Calculated results with some random noise added

We ran approximate HSE06 on the Sn_Al-V_Al pair in the -2 charge state in Al2O3 (R-3c) (corundum) (remark: 1 of the search's elastic bands or relaxations gave no result, which could hide a lower path) and found that its migration barrier (within the (0 0 1) plane) is 2.45 eV.

We ran approximate r2SCAN on Co(i) in charge state +1 in zinc-blende BAs (unpaired electrons: 2) and found that its migration barrier (in all three dimensions) is 1.87 eV.

We ran approximate HSE06 on C migration by the vacancy mechanism in HfO2 (Pca21) (polar orthorhombic, on O's site, paired with a vacancy of O, charge -2) and found that its migration energy (along [0 0 1]) is 2.76 eV.

We ran approximate HSE06 on Cl interstitial in the -1 charge state in tetragonal SrTiO3 and found that its diffusion barrier (in all three dimensions) is 1.46 eV.

We ran approximate HSE06 on Zn in interstitial configuration in charge state 0 in Si (diamond-cubic) and found that its hopping barrier for long-range diffusion (in all three dimensions) is 1.23 eV.

We ran approximate r2SCAN on Ni interstitial with charge 0 in InP (F-43m) (zinc-blende) and found that its long-range migration barrier (in all three dimensions) is 0.75 eV.

When the +3 state of mobile interstitial As in LaAlO3 (R-3c) (rhombohedral) is calculated with approximate HSE06 (remark: At the highest saddle the closed shell isn't the lowest electronic state), the migration barrier (in all three dimensions) is 1.39 eV.

When interstitial Fe in charge state 0 in Y2O3 (bixbyite, unpaired electrons: 2) is calculated with approximate r2SCAN, the migration barrier (in all three dimensions) is 0.51 eV.

We ran approximate HSE06 on As migration by the interstitial mechanism in ZrSiO4 (I41/amd) (zircon-type, charge +3) and found that its hopping barrier for long-range diffusion (along [0 0 1]) is 1.8 eV.

When Al migration by the interstitial mechanism in BN (F-43m) (zinc-blende, charge +1) is calculated with approximate r2SCAN (remark: At the highest saddle the closed shell isn't the lowest electronic state), the migration barrier (in all three dimensions) is 3.99 eV.

When As on interstitial sites, q = +3 in hafnon, HfSiO4 is calculated with approximate HSE06, the diffusion barrier (in all three dimensions) is 1.32 eV.

We ran approximate r2SCAN on Ti_Nb with a neighbouring V_Nb in Nb (bcc) and found that its migration barrier (in all three dimensions) is 0.43 eV.